crystal  symmetry  functional  m_e* [m_e]
C8H12O5  P-1, no. 2  ML-r²SCAN+rVV10  7.6
Sr3Ru2H12  P-3m1, no. 164  ML-r²SCAN  1.44